# Learned estimates of DFT results for known or invented materials (not calculations)

Calculations on the Al₂O₃–largely disordered Al₃Ir interface with ML-r2SCAN (remark: a learned potential made the glass) yield a rigid work of separation of 2.31 J/m2.
With ML-r2SCAN, we obtain for non-crystalline SiB₁.₅ (remark: a learned potential made the glass) a ρ of 4.27 g/cc.